Estimated by a model fitted to DFT

ML-predicted r2SCAN+rVV10 gives Pm-3m TaIr3(111) on R-3 La4Ti3O12(0001) (remark: this method failed a lab check: work of separation) a W_sep of 1.83 J m-2. ML-predicted r2SCAN+rVV10 gives a film of Ni(111) on MoO2(100) (remark: this method has passed no lab check, and failed one on pairs that react) a W_sep of 2.05 J m-2. ML-predicted r2SCAN+rVV10 gives the B2 TbMg(110)/cubic ScSe(100) interface a W_sep of 1.45 J m-2. ML-predicted r2SCAN+rVV10 predicts that the tetragonal MnO2(100)/tetragonal SnO2(110) interface has a W_sep of 1.34 J m-2. ML-predicted r2SCAN+rVV10 predicts that the orthorhombic Ag2GeO3(011)/orthorhombic In4Te3(010) interface has a W_sep of 1.07 J m-2. ML-predicted r2SCAN+rVV10 gives the cubic SrTiO3(110)/orthorhombic Ag2SO4(001) interface a W_sep of 1.07 J m-2. ML-predicted r2SCAN+rVV10 predicts that the SiC(100) [F-43m]/orthorhombic Ba2PdF6(100) interface has a W_sep of 3.54 J m-2. ML-predicted r2SCAN+rVV10 gives the cubic HfB12(111)/α-Ti3AlC2(0001) interface a W_sep of 8.19 J m-2. ML-predicted r2SCAN+rVV10 predicts that the α-Ti3SiC2(0001)/hexagonal Na3Sb(10-10) interface (remark: this method failed a lab check: work of separation) has a W_sep of 1.29 J m-2. ML-predicted r2SCAN+rVV10 predicts that the hexagonal Hf3Al3C5(0001)/Heusler Co2FeSi(111) interface has a W_sep of 4.04 J m-2. ML-predicted r2SCAN+rVV10 predicts that the fcc Pt(110)/L12 HfIr3(100) interface has a W_sep of 5.46 J m-2. ML-predicted r2SCAN+rVV10 gives the hexagonal Dy(0001)/hexagonal Hf(10-10) interface a W_sep of 2.93 J m-2.